# Approximate values from a learned model for known or invented materials (not first-principles results)

KSr4GdYAl(BO3)6 (P1, triclinic)
functional: ML-HSE06
estimated energy band gap: 6.43 eV

K2UO4 (I4/mmm, tetragonal), Cl substituting for O (ClO)
functional: ML-r²SCAN with HSE06 band edges
remark: further charges may be stable
(+/0) thermodynamic transition level above the valence band edge: 2.33 eV

Cs2GaAlTe4 (C2, monoclinic), temperature: 300
functional: ML-r²SCAN+rVV10
mean κ_lat at room temperature with no phonon–isotope scattering (r2SCAN phonon BTE): 0.45 W/m·K

CaZnSnSb2 (Cmc2_1, orthorhombic)
functional: ML-r²SCAN
ΔEf: -0.47 eV atom⁻¹

arsenic telluride (001) with a magnesium bromide (0001) overlayer
functional: ML-r²SCAN+rVV10 with HSE06 band edges
valence band lineup (MgBr2 measured from As2Te3): -3.14 eV

Cu2CdSiSe4(110) with an AgCu2PS4(110) overlayer, fit 2
functional: ML-r²SCAN+rVV10 with HSE06 band edges
valence band lineup (AgCu2PS4 measured from Cu2CdSiSe4): -0.28 eV

Fe0.8Mo0.05B0.15 metallic glass
functional: ML-r²SCAN
remark: a learned potential made the glass
density ρ: 7.62 g/cm³

LiNiAlF6 (P4_2nm, tetragonal)
functional: ML-r²SCAN+U
shear elastic modulus: 49 GPa

Mg4Ni5Sb4(11-20) surface (R3m, rhombohedral)
functional: an ML model of the study of adsorption in HSE06+D4 (starting from r²SCAN's structures)
ΔE_ads(OH) at the HSE06-D4 level: -1.23 eV

hafnium(0001) on rutile-structured germanium dioxide (110)
functional: ML-r²SCAN+rVV10 with HSE06 band edges
n-type SBH: 0.35 eV

GaAs0.6875P0.3125/In0.5Ga0.5P heterojunction, strained to InP (001)
functional: ML-HSE06+SOC
remark: this method failed a lab check
conduction band lineup (In0.5Ga0.5P measured from GaAs0.6875P0.3125): 0.14 eV

Mg4ZnSe5 (I-4)
functional: ML-r²SCAN+rVV10, without spin-orbit coupling, over all directions
me*: 0.211 m₀

dimolybdenum boride/germanium(111) Schottky contact
functional: ML-r²SCAN with HSE06 band edges
remark: this method failed a lab check
n-type SBH: 0.58 eV

amorphous silicon aluminum scandium oxynitride (Al/(Si+Al+Sc) = 0.23, Sc/(Si+Al+Sc) = 0.13, N/(N+O) = 0.3)
functional: an ML model of a learned potential
density ρ: 2.79 g/cm³

zinc telluride (110) with a copper gallium sulfide (103) overlayer
functional: ML-r²SCAN+rVV10 with HSE06 band edges
valence band lineup (CuGaS2 measured from ZnTe): -0.27 eV

La5Ti3In2BiO18 (R3)
functional: ML-r²SCAN
me*: 5.1 m₀

LaZnSbO (P4/nmm, tetragonal)
functional: ML-r²SCAN
ΔEf: -1.95 eV atom⁻¹

Ge3TiO8 (P3221), Ni on Ge's site
functional: ML-r²SCAN with HSE06 band edges
remark: further charges may be stable
acceptor ionization energy (0/-): 2.40 eV

VNi2/InGaP2(110) Schottky contact
functional: ML-r²SCAN
interfacial energy per unit area (γ_int): 0.44 J m⁻²

Ti5TaIr2(112) surface (P-4m2, tetragonal)
functional: ML-RPBE
RPBE adsorption energy of H: -0.98 eV

Ba2BiTaO6 (Fm-3m, cubic)
functional: ML-r²SCAN+rVV10
ΔEf: -2.85 eV atom⁻¹

Ca7InSi3N6F11 (F222, orthorhombic)
functional: ML-r²SCANh
electronic dielectric constant: 3.11

PtTe contact to zirconium nitride chloride monolayer
functional: ML-r²SCAN+rVV10 with HSE06 band edges
remark: this method failed a lab check
n-type SBH: 0.29 eV

F-43m ZnTe(110) on I4/mcm Mo2B(211)
functional: ML-r²SCAN+rVV10
remark: this method failed a lab check
interface separation energy: 1.82 J m⁻²